Machine-learned estimates follow: all values approximate what the named method would give, and none is a calculation or measurement. Some random noise has been added.

For an interstitial Pd atom at the interface of SiGe(110) with an overlayer of Zr₅Ge₃ (remark: an idealized interface), the interface segregation energy (referenced to the dopant inside the semiconductor, negative if the best interface site attracts it) expected from estimated DFT (r2SCAN) is -1.4 eV.
The entry for a substitutional In atom at the SiGe(100) face beneath a layer of Hf₀.₉Si₀.₁O₁.₄₅N₀.₃₆ (remark: an idealized interface; a learned potential made the glass) records the estimated DFT (r2SCAN) interfacial dopant segregation energy as about -0.11 eV.
For interstitial B at the Si(100) face beneath a layer of V₃Ir (remark: an idealized interface), the segregation energy (negative when the best interface site is more stable than a site inside the semiconductor) at the estimated DFT (r2SCAN) level of theory is -4.0 eV.
The value we adopt for the estimated DFT (r2SCAN) dopant segregation energy (best interface site relative to the semiconductor interior, negative if the interface is preferred) of the ScAs/Ge(111) heterointerface hosting an extra S atom between lattice sites (remark: an idealized interface) is -2.29 eV.
For the interface segregation energy of an interface between Cu₂As and Si(100) containing one O atom in an interstitial position (remark: an idealized interface), estimated DFT (r2SCAN) yields 0.06 eV.
System: the TaSi₂/Ge(110) heterointerface hosting a single Ru interstitial (remark: an idealized interface); functional: estimated DFT (r2SCAN); interface segregation energy: -3.2 eV.
Result for one Ta atom in an interstitial position at the Ti₃Au (relaxed from COD 1510314)/Ge(110) interface (remark: an idealized interface), estimated DFT (r2SCAN) level, dopant segregation energy (positive if the dopant prefers the semiconductor interior to every interface site): -3.52 eV.
Within estimated DFT (r2SCAN), the interfacial segregation energy (energy at the preferred interface site, taking the semiconductor interior as zero) for one S atom in an interstitial position placed at the La₄Rh₃-on-Si(111) interface (remark: an idealized interface) comes to -2.45 eV.
